# ML estimates for possibly hypothetical materials (not simulated directly)

With ML-r2SCAN, quasi-harmonic to first order, we obtain for TaGaSb6O17 (P1) a mean linear thermal expansion coefficient at 300 K from r2SCAN of 4.2 ppm/K. With ML-r2SCAN, we obtain for Ti4In2N (C2/m) a shear elastic modulus of 63 GPa.